Calculated results with some random noise added

| Compound | Symmetry | Case | Functional | Result |
|---|---|---|---|---|
| InGaZnO4 | P2/m | Ga on Zn's site next to Li on Zn's site, an ordered alloy | approximate HSE06 | binding energy (positive if they attract) (Ga_Zn(+1) + Li_Zn(-1) → Ga_Zn–Li_Zn(0)) 0.58 eV |
| 4H-SiC | P63mc | nearest-neighbour pair of substitutional P on the Si site and P at a site normally held by Si | approximate HSE06 | binding energy (positive if they attract) (P_Si(+1) + P_Si(+1) + e⁻ → P_Si–P_Si(+1)) -0.3 eV |
| bixbyite In2O3 | Ia-3 | complex of a Sn_In substitution and substitutional Zr on the In sublattice | approximate HSE06 | binding energy (positive if they attract) (Sn_In(+1) + Zr_In(+1) → Sn_In–Zr_In(+2)) -0.59 eV |
| diamond cubic Si | Fd-3m | As_Si-S_Si complex | approximate HSE06 | binding energy at E_F = mid-gap 0.9 eV |